Neural-network predictions for known or invented materials

We ran ML-r2SCAN on amorphous W64Zr36 (remark: a learned potential made the glass; the modulus is about 15% above a fully relaxed glass's) and found that its modulus of elasticity in tension is 132 GPa.